Properties predicted by machine learning for known or invented materials:

Within ML-DFT (r2SCAN), As1 Pd1 Sr1 in No. 198 is found to have a wavelength at the reflectance minimum of 606 nm.